Estimated by a model fitted to DFT

Q: What does surrogate r2SCAN+rVV10 give for a hexagonal LaZn5(0001)/tetragonal Ca4As2O(001) stack (remark: this method failed a lab check: work of separation)?
A: The separation work is 1.3 J m-2.

Task: estimate the surrogate r2SCAN+rVV10 result for CoAl(110) on MoB(110) (α-MoB structure) (remark: this method has passed no lab check, and failed one on pairs that react).
Answer: ideal work of separation (W_sep) 4 J m-2

Q: What does surrogate r2SCAN+rVV10 give for Pm-3m LaPd3(100) on Pbcn Rh2S3(010) (remark: this method failed a lab check: work of separation)?
A: The separation work is 2.5 J m-2.

Q: What does surrogate r2SCAN+rVV10 give for a cubic PtAl(110)/cubic RuSi(100) stack (remark: this method failed a lab check: work of separation)?
A: The separation work is 3.4 J m-2.

Q: What does surrogate r2SCAN+rVV10 give for Pm-3m ZrRu(110) on P42/mmc PtS(101) (remark: this method failed a lab check: work of separation)?
A: The separation work is 3.1 J m-2.

Task: estimate the surrogate r2SCAN+rVV10 result for a hexagonal Ti2InN(0001)/tetragonal MnPd(110) stack.
Answer: separation work 4.1 J m-2

Q: What does surrogate r2SCAN+rVV10 give for a β′-TaRu(101)/hexagonal NbN(10-12) stack?
A: The separation work is 4.3 J m-2.

Q: What does surrogate r2SCAN+rVV10 give for P4132 Ta3Al2C(100) on P-3m1 PtTe2(0001)?
A: The separation work is 1.6 J m-2.

Q: What does surrogate r2SCAN+rVV10 give for an orthorhombic InGaN2(010) [wurtzite (10-10)]/trigonal HfSe2(0001) stack?
A: The separation work is 0.5 J m-2.

Q: What does surrogate r2SCAN+rVV10 give for Cu(111)/SiO2(001) (α-cristobalite type) (remark: this method failed a lab check: a work of adhesion's change between two substrates)?
A: The ideal work of separation (W_sep) is 1.5 J m-2.

Task: estimate the surrogate r2SCAN+rVV10 result for a B2 YAg(111)/tetragonal TaO2(100) stack.
Answer: separation work 1.7 J m-2

Q: What does surrogate r2SCAN+rVV10 give for an orthorhombic AlGaN2(010) [wurtzite (10-10)]/ε-ZnO2H2(001) stack?
A: The separation work is 1.9 J m-2.

Task: estimate the surrogate r2SCAN+rVV10 result for Pb(001)/rock salt-type BaO(110) (remark: this method failed a lab check: a work of adhesion's change between two substrates).
Answer: ideal work of separation (W_sep) 0.8 J m-2

Q: What does surrogate r2SCAN+rVV10 give for a monoclinic CoGe(001)/rock-salt NdS(100) stack?
A: The separation work is 2.3 J m-2.

Q: What does surrogate r2SCAN+rVV10 give for P-6m2 NbN(10-12) on Pnma LaAsTe(001) (remark: this method failed a lab check: work of separation)?
A: The separation work is 2.1 J m-2.

Q: What does surrogate r2SCAN+rVV10 give for Pm-3m K3AuO(110) on P2/c GdTaO4(001)?
A: The separation work is 0.5 J m-2.

Q: What does surrogate r2SCAN+rVV10 give for an orthorhombic SrSn(111)/tetragonal La2O2Te(102) stack (remark: this method failed a lab check: work of separation)?
A: The separation work is 0.7 J m-2.

Task: estimate the surrogate r2SCAN+rVV10 result for a trigonal Ti3O(0001)/cubic YZn(110) stack.
Answer: separation work 3.1 J m-2

Q: What does surrogate r2SCAN+rVV10 give for an orthorhombic Cu2SnTe3(010)/cubic BaZrO3(100) stack (remark: this method failed a lab check: work of separation)?
A: The separation work is 0.5 J m-2.

Q: What does surrogate r2SCAN+rVV10 give for a hexagonal Mo2GaC(0001)/B27-TiB(001) stack?
A: The separation work is 5.3 J m-2.

Task: estimate the surrogate r2SCAN+rVV10 result for a cubic RhSi(110)/half-Heusler NdPdBi(100) stack (remark: this method failed a lab check: work of separation).
Answer: separation work 2 J m-2

Task: estimate the surrogate r2SCAN+rVV10 result for a pyrite-type PdAs2(100)/fcc Pd(110) stack.
Answer: separation work 3 J m-2

Task: estimate the surrogate r2SCAN+rVV10 result for a trigonal TiSe2(0001)/trigonal Li2CeP2(0001) stack (remark: this method failed a lab check: work of separation).
Answer: separation work 0.5 J m-2

Q: What does surrogate r2SCAN+rVV10 give for P63/mmc YSF(10-10) on I4/mmm Bi2O2Te(103)?
A: The separation work is 0.5 J m-2.

Q: What does surrogate r2SCAN+rVV10 give for a hexagonal LaZn5(10-10)/hexagonal LaGa2(0001) stack?
A: The separation work is 2.3 J m-2.

Task: estimate the surrogate r2SCAN+rVV10 result for Ag(001) on N-ended TaN(11−21) (ε-TaN structure) (remark: this method has passed no lab check, and failed one on pairs that react).
Answer: ideal work of separation (W_sep) 1.7 J m-2

Q: What does surrogate r2SCAN+rVV10 give for P21/m Nb2Se3(10-1) on F-43m BAs(110) (remark: this method failed a lab check: work of separation)?
A: The separation work is 0.7 J m-2.

Q: What does surrogate r2SCAN+rVV10 give for a rhombohedral SrCN2(01-12)/orthorhombic Bi2SiO5(110) stack?
A: The separation work is 1.2 J m-2.

Q: What does surrogate r2SCAN+rVV10 give for 6H SiC(0001)B on I-42d MgSiAs2(100)?
A: The separation work is 2.6 J m-2.

Task: estimate the surrogate r2SCAN+rVV10 result for a hexagonal Zn(0001)/hexagonal WC(10-11) stack.
Answer: separation work 2.7 J m-2

Q: What does surrogate r2SCAN+rVV10 give for a monoclinic NbAs2(001)/tetragonal Hf5Te4(110) stack?
A: The separation work is 1.6 J m-2.

Task: estimate the surrogate r2SCAN+rVV10 result for a rhombohedral LiPb(11-20)/orthorhombic PtGe(001) stack.
Answer: separation work 1.5 J m-2